Surrogate-model predictions

{"formula": "V2GaC(0001) [P63/mmc]/Au(110) [Fm-3m]", "xc": "ML-predicted r2SCAN+rVV10", "work of separation (WoS) [J m⁻²]": 3.64}
{"formula": "HfTe5(010) [Cmcm]/Co2MnSi(111) [Fm-3m]", "xc": "ML-predicted r2SCAN+rVV10", "work of separation (WoS) [J m⁻²]": 1.9}
{"formula": "P63/mcm Hf5Ge3(0001) on R-3m PtTe(0001)", "xc": "ML-predicted r2SCAN+rVV10", "work of separation (WoS) [J m⁻²]": 2.01}
{"formula": "AgIn5Se8(001) [P-42m]/MgBe2N2(10-11) [P-3m1]", "xc": "ML-predicted r2SCAN+rVV10", "work of separation (WoS) [J m⁻²]": 0.49}
{"formula": "Sc2C(0001) [P-3m1]/V2AlC(0001) [P63/mmc]", "xc": "ML-predicted r2SCAN+rVV10", "work of separation (WoS) [J m⁻²]": 3.47}
{"formula": "TiGa3(001) [I4/mmm]/AlTi4N3(0001) [P63/mmc]", "xc": "ML-predicted r2SCAN+rVV10", "work of separation (WoS) [J m⁻²]": 4.52}
{"formula": "Ir(110) [Fm-3m]/Sc3InN(110) [Pm-3m]", "xc": "ML-predicted r2SCAN+rVV10", "work of separation (WoS) [J m⁻²]": 4.61}
{"formula": "Fm-3m ScAs(100) on P63/mmc Ta2AlC(0001)", "xc": "ML-predicted r2SCAN+rVV10", "work of separation (WoS) [J m⁻²]": 3.23}
{"formula": "Ca(001) on HfSi(210) (FeB type)", "xc": "ML-predicted r2SCAN+rVV10", "remark": "this method has passed no lab check, and failed one on pairs that react", "interfacial cleavage energy [J m⁻²]": 1.74}
{"formula": "HfW2(100) [Fd-3m]/Ba2PbO4(001) [I4/mmm]", "xc": "ML-predicted r2SCAN+rVV10", "remark": "this method failed a lab check: work of separation", "work of separation (WoS) [J m⁻²]": 2.16}
{"formula": "Fm-3m NdSe(100) on I41/amd CaCrO4(101)", "xc": "ML-predicted r2SCAN+rVV10", "remark": "this method failed a lab check: work of separation", "work of separation (WoS) [J m⁻²]": 1.85}
{"formula": "Pa-3 MgSe2(100) on P4/nmm NdOCl(001)", "xc": "ML-predicted r2SCAN+rVV10", "work of separation (WoS) [J m⁻²]": 0.35}